# A fitted model's guesses for possibly hypothetical materials

Compound & Functional & Remark & Static dielectric constant \\
\hline
amorphous 24.8Lu₂O₃–21.2Nb₂O₅–30.7SiO₂–23.4ZrO₂ (mol%) & ML-r2SCAN & a learned potential made the glass & 14.9 \\
a-Sb₂₆Si₃₁Te₂₄Se₁₉ & ML-r2SCAN & a learned potential made the glass & 16.7 \\
a-P₂₆H₂₂Al₃₂N₂₀ (density 2.168 g/cm³) & ML-r2SCAN & a learned potential made the glass & 9.4 \\
a-Lu₄₃Si₂₅S₃₂ & ML-r2SCAN & a learned potential made the glass & 16.0 \\
amorphous 57.7In₂O₃–18Lu₂O₃–19.8ZnO–4.5Al₂O₃ (mol%) & ML-r2SCAN & a learned potential made the glass & 15.5 \\
amorphous Si52Ge19Se29 & ML-r2SCAN & a learned potential made the glass & 13.0 \\
amorphous Al53Ti37Sr10 oxide & ML-r2SCAN & a learned potential made the glass & 14.4 \\
amorphous Si75Ca22Al3 oxynitride with 31% N & ML-r2SCAN & a learned potential made the glass & 7.7 \\
amorphous 27.1Al₂O₃–45HfO₂–15.5Y₂O₃–12.4La₂O₃ (mol%) & ML-r2SCAN & a learned potential made the glass & 16.6 \\
amorphous Hf62Zr33Ta5 oxide & ML-r2SCAN & a learned potential made the glass & 20.9 \\
amorphous Fe91Y9 oxide & ML-r2SCAN & a learned potential made the glass & 15.9 \\
a-Si₂₉As₃Te₆₈ & ML-r2SCAN & a learned potential made the glass & 11.7 \\
a-Ge₂₇Si₁₈S₅₅ & ML-r2SCAN & a learned potential made the glass & 9.9 \\
amorphous 48.1Nb₂O₅–38.5TiO₂–13.3PbO (mol%) & ML-r2SCAN & a learned potential made the glass & 26.1 \\
amorphous Co65Ti35 oxide & ML-r2SCAN & a learned potential made the glass & 19.2 \\
a-Si₀.₃₇Al₀.₃₆B₀.₂₇O₀.₉₈₈N₀.₄₆₅ & ML-r2SCAN & a learned potential made the glass & 6.44 \\
amorphous 58.1Ta₂O₅–12.8Al₂O₃–13.7ZnO–15.4ZrO₂ (mol%) & ML-r2SCAN & a learned potential made the glass & 16.8 \\
amorphous Si62Te33Ge5 oxide & ML-r2SCAN & a learned potential made the glass & 7.46 \\
amorphous B27Al26Si24P23 oxide & ML-r2SCAN & a learned potential made the glass & 4.27 \\
amorphous Hf86Ge14 oxide & ML-r2SCAN & a learned potential made the glass & 17.3 \\
amorphous Si64B36 oxynitride with 25% N & ML-r2SCAN & a learned potential made the glass & 4.40 \\
a-Ge₂₉As₁₉Se₅₂ & ML-r2SCAN & a learned potential made the glass & 11.6 \\
amorphous 82.6SiO₂–5.4Na₂O–8.7CaO–3.3Ta₂O₅ (mol%) & ML-r2SCAN & a learned potential made the glass & 5.46 \\
amorphous B64H24O12 at 2.196 g/cm³ & ML-r2SCAN & a learned potential made the glass & 9.8 \\
a-Ge₄₆Se₂₁Te₁₈S₁₅ & ML-r2SCAN & a learned potential made the glass & 20.9 \\
amorphous 74Al₂O₃–18Nb₂O₅–8Ta₂O₅ (mol%) & ML-r2SCAN & a learned potential made the glass & 11.9 \\
amorphous 77Bi₂O₃–23SnO₂ (mol%) & ML-r2SCAN & a learned potential made the glass & 24.5 \\
amorphous Ga52Sn29Zn19 oxide & ML-r2SCAN & a learned potential made the glass & 13.0 \\
amorphous 47SiO₂–31ZnO–22ZrO₂ (mol%) & ML-r2SCAN & a learned potential made the glass & 9.4 \\
amorphous Sb86W14 oxide & ML-r2SCAN & a learned potential made the glass & 16.5 \\
a-Ge₃₃As₁₈S₅Te₄₄ & ML-r2SCAN & a learned potential made the glass & 22.2 \\
a-Ge₄₁Se₄₃Te₁₆ & ML-r2SCAN & a learned potential made the glass & 16.3 \\